According to ML-HSE06 with spin–orbit coupling, a HgxCd1−xS (x = 0.0625)/InxAl1−xAs (x = 0.25) heterostructure grown on InP(001) (remark: this method failed a lab check) has an electron barrier from the first layer into the second of 0.94 eV.
According to ML-HSE06 with spin–orbit coupling, a GaAs1−xSbx (x = 0.0625)/AlAs0.125P0.4375Sb0.4375 heterostructure grown on InAs(001) (remark: this method failed a lab check) has an electron barrier from the first layer into the second of 0.60 eV.
At the ML-HSE06 with spin–orbit coupling level, an InxGa1−xSb (x = 0.375)/Al0.875Ga0.125As0.3125Sb0.6875 heterostructure grown on In0.375Al0.625As(001) (remark: this method failed a lab check) shows an electron barrier from the first layer into the second of 0.21 eV.
According to ML-HSE06 with spin–orbit coupling, In0.125Ga0.875As/AlAs on InP(001) (remark: this method failed a lab check) has an electron barrier from the first layer into the second of 0.48 eV.
At the ML-HSE06 with spin–orbit coupling level, a Cd0.375Mg0.625S0.1875Te0.8125/Hg0.5Mg0.5S0.25Te0.75 heterostructure grown on CdSe0.5Te0.5(001) (remark: this method failed a lab check) shows an electron barrier from the first layer into the second of -0.76 eV.
According to ML-HSE06 with spin–orbit coupling, an InxGa1−xP (x = 0.625)/InxGa1−xP (x = 0.375) heterostructure grown on GaAs0.9375Sb0.0625(001) (remark: this method failed a lab check) has an electron barrier from the first layer into the second of 0.18 eV.
At the ML-HSE06 with spin–orbit coupling level, Al0.375Ga0.625N/In0.375Al0.625N on Al0.1875Ga0.8125N(10−10) (remark: this method failed a lab check) shows an electron barrier from the first layer into the second of -0.79 eV.
According to ML-HSE06 with spin–orbit coupling, an InxGa1−xAs (x = 0.5625)/In0.5625Al0.3125Ga0.125P heterostructure grown on GaAs(110) (remark: this method failed a lab check) has an electron barrier from the first layer into the second of 0.60 eV.